These calculated values have been blurred a little, so none is exact.

For the Si/Si0.75Ge0.25(001) heterostructure with C replacing an interfacial Ge or Si atom (1.66×10¹⁴ atoms/cm²) (remark: the alloy is an ordered stand-in), the partition energy ΔE (in Si − in Si0.75Ge0.25) at the approximate HSE06 level of theory is 0.15 eV.
Within approximate r2SCAN, the (−3/−4) defect level above the top of the valence band for cadmium on the indium site adjacent to an indium monovacancy (CdIn–VIn) in zinc-blende indium monophosphide (remark: Cd_In–v_In can rearrange into a lower defect; at or just beyond a band edge in HSE06) comes to 1.5 eV.
We consider a-Ni0.50Si0.50/Si (contact sample 3, dopant: P_Si, plane 2, site 1, NN: 4 Si), for which the approximate r2SCAN (Ansatz, on VASP's structure) impurity segregation energy from the bulk is -1.32 eV.
Note that the approximate r2SCAN (Ansatz, relaxing) mean segregation energy ΔE_seg per point defect for a Σ5(310) grain boundary in tungsten with oxygen segregated to interstitial site 1 is -3.35 eV.
When a-Ti0.50Ge0.50/Ge (contact sample 1, dopant: B_Ge, plane 2, site 2, NN: 4 Ge) is treated with approximate HSE06+SOC, the impurity segregation energy from the bulk is about -0.11 eV.
The short answer is that the approximate r2SCAN upper bound on the 3D migration barrier for Br_{i} migration in zirconium(IV) silicate (I41/amd, zircon-type, q=-1) (remark: In r2SCAN a form with the displaced host atom further from the guest, or the host further rearranged, lies up to 1.1 eV below the lowest compact form) is about 1.52 eV.
Modelling crystalline WZr on amorphous ZrO2 with 2 O/nm² between them (remark: a learned potential made the glass) with approximate r2SCAN, one finds that the work of separation W_sep without relaxation is about 4.0 J/m².
Note that the approximate HSE06+SOC conduction band offset (Si0.90625Sn0.09375 relative to Si0.5625Ge0.4375) for the Si0.5625Ge0.4375–Si0.90625Sn0.09375 heterointerface on Si0.5Ge0.5(110) is -0.22 eV.
The approximate r2SCAN number for the (+2/+1) defect level above the top of the valence band of fluorine on the oxygen site adjacent to a germanium monovacancy (FO–VGe) in rutile germanium(IV) oxide (remark: F_O–v_Ge(+2) can rearrange into a lower defect; the host may rearrange around F_O–v_Ge(+2); a lower state of F_O–v_Ge(+2) may be missing; F_O–v_Ge(+1) can rearrange into a lower defect; the host may rearrange around F_O–v_Ge(+1); F_O–v_Ge can rearrange into a lower defect) is about -0.2 eV.
According to approximate r2SCAN, the band offset shift (In0.25Ga0.75N − GaN) for Sc replacing Ga or In at the interface of In0.25Ga0.75N grown on GaN(0001) (0.95×10¹⁴ atoms/cm²) (remark: a nearly equal site gives another shift) equals about 0.03 eV.
The table lists the approximate r2SCAN migration energy barrier along the [0 1 0] direction for Sn_{i} migration in yttrium(III) fluoride (Pnma, orthorhombic, q=0) as about 0.50 eV.
Approximate r2SCAN predicts the lowest energy found relative to the nearest-neighbour configuration for defects 3.52 Å apart in charge state -4 for carbon on the oxygen site adjacent to magnesium on the hafnium site (CO–MgHf) in ferroelectric orthorhombic hafnium(IV) oxide to be -0.46 eV.
The value we adopt for the approximate HSE06 energy change on moving the impurity from bulk silicon to the interface of the Si0.75Ge0.25/Si(001) heterojunction with Br incorporated interstitially at the interface (1.69×10¹⁴ atoms/cm²) (remark: the alloy is an ordered stand-in) is -0.1 eV.
The approximate r2SCAN prediction for the free energy of grain boundary segregation of zirconium in silver at 700 K is -0.2 eV.
According to approximate HSE06+SOC, the conduction band offset (GaAs0.8125Sb0.1875 relative to AlAs) for the AlAs–GaAs0.8125Sb0.1875 heterointerface on In0.5Al0.5P(001) equals -0.30 eV.
Density functional theory with approximate HSE06 puts the Em (3D) for Hf_{i} migration in magnesium monoxide (Fm-3m, rock-salt, q=+4) (remark: 1 of the search's elastic bands or relaxations gave no result, which could hide a lower path; r2SCAN's barrier changed by +1.18 eV from the smaller supercell to the larger, so it may not be converged in the cell's size; In r2SCAN another form that isn't compact lies up to 0.4 eV below the one that the barrier counts from) at 4.4 eV.
As for SrGeTeO6(11-22)/Ge2Sb2Te5(0001), the valence band offset (SrGeTeO6 relative to Ge2Sb2Te5) with approximate r2SCAN+rVV10 with HSE06 band edges comes out at about -3.33 eV.
The approximate r2SCAN Em (3D) for V_{Ru}-mediated W_{Ru} diffusion in elemental ruthenium (P63/mmc, hcp) is 1.86 eV.
